Estimated by a model fitted to DFT

crystal & space group & case & theory & result \\
\hline
HfSiO4 & I41/amd & Se interstitial carrying total charge +2, zircon-type & ML-predicted r2SCAN & long-range migration barrier 1.19 eV \\
BN & - & I_i, q = -1, zinc-blende & estimated r2SCAN & diffusion barrier 2.93 eV \\
SiC & F-43m & vanadium migration by the interstitial mechanism, 3C, charge +4 & surrogate DFT (r2SCAN) & migration barrier 2.95 eV \\